Predictions of a model fitted to DFT (not first-principles results).

Crystal & Symmetry & Case & Method & Ionization energy [eV] \\
\hline
B1 Be3 N4 O1 P1(0 1 2) surface & #4 & from the bulk band edges & ML-r2SCAN meta-GGA & 7.03 \\